Rough figures, taken from calculations and perturbed at random

{"compound": "4H-SiC", "space_group": "P63mc", "system": "F on C's site next to a vacancy of Si", "method": "approximate HSE06", "E_CBM - E(0/-) [eV]": 1.12}
{"compound": "2H-molybdenum(IV) sulfide", "space_group": "P6₃/mmc", "system": "nearest-neighbor V_Mo–F_S pair", "method": "approximate HSE06", "E_CBM - E(0/-) [eV]": 1.35}
{"compound": "monoclinic ZrO2", "space_group": "P21/c", "system": "C on O's site next to N on O's site", "method": "approximate HSE06", "remark": "C_O–N_O(+7) may not be converged; a level of C_O–N_O may be missing", "E_CBM - E(7+/5+) [eV]": 4.37}
{"compound": "hafnium dioxide (HfO₂)", "space_group": "Pca2₁", "system": "nearest-neighbor Ti_Hf–Sc_Hf pair", "method": "approximate HSE06", "remark": "some electrons of Sc_Hf–Ti_Hf(-6) may be the host's own; Sc_Hf–Ti_Hf(-6) may not be converged", "E_CBM - E(3-/6-) [eV]": 0.13}
{"compound": "sinoite (disilicon dinitride oxide)", "system": "nearest-neighbor V_N–C_N pair", "method": "approximate HSE06", "remark": "C_N–v_N(+1) can rearrange into a lower defect; C_N–v_N(0) can rearrange into a lower defect; C_N–v_N can rearrange into a lower defect", "donor ionization energy (+/0) [eV]": 5.04}
{"compound": "h-boron nitride", "space_group": "P6₃/mmc", "system": "nearest-neighbor N_B–N_B pair", "method": "approximate HSE06", "remark": "the host may rearrange around N_B–N_B(-1)", "E_CBM - E(0/-) [eV]": 0.49}
{"compound": "beta-trisilicon tetranitride", "system": "nearest-neighbor B_Si–B_Si pair", "method": "approximate HSE06", "E_CBM - E(-/2-) [eV]": 3.89}
{"compound": "cubic gallium(III) phosphide", "system": "nearest-neighbor V_P–O_P pair", "method": "approximate HSE06", "remark": "the host may rearrange around O_P–v_P(+2); the host may rearrange around O_P–v_P(0); O_P–v_P can rearrange into a lower defect", "E_CBM - E(2+/0) [eV]": 1.94}
{"compound": "α-calcium difluoride", "system": "nearest-neighbor V_Ca–Na_Ca pair", "method": "approximate HSE06", "remark": "the host may rearrange around Na_Ca–v_Ca(0); the host may rearrange around Na_Ca–v_Ca(-1)", "E_CBM - E(0/-) [eV]": 7.85}
{"compound": "HfZrO4", "space_group": "Pc", "system": "La on Hf's site next to Ta on Hf's site, an ordered alloy", "method": "approximate HSE06", "E_CBM - E(0/-) [eV]": 0.37}
{"compound": "α-aluminium oxide", "space_group": "R3̄c", "system": "nearest-neighbor C_Al–C_Al pair", "method": "approximate HSE06", "E_CBM - E(3+/2+) [eV]": 7.85}
{"compound": "bixbyite indium sesquioxide", "system": "nearest-neighbor N_O–Mg_In pair", "method": "approximate HSE06", "remark": "at or just beyond a band edge in HSE06", "E_CBM - E(-/2-) [eV]": -0.06}
{"compound": "diamond cubic elemental silicon", "space_group": "Fd3̄m", "system": "nearest-neighbor P_Si–As_Si pair", "method": "approximate HSE06", "donor ionization energy (+/0) [eV]": 0.04}
{"compound": "hexagonal lanthanum(III) oxide", "system": "nearest-neighbor Si_La–N_O pair", "method": "approximate HSE06", "remark": "N_O–Si_La(+6) may not be converged; N_O–Si_La(+5) may not be converged", "E_CBM - E(6+/5+) [eV]": 4}
{"compound": "MgO", "space_group": "Fm-3m", "system": "Ga on Mg's site next to interstitial H", "method": "approximate HSE06", "E_CBM - E(0/2-) [eV]": 0}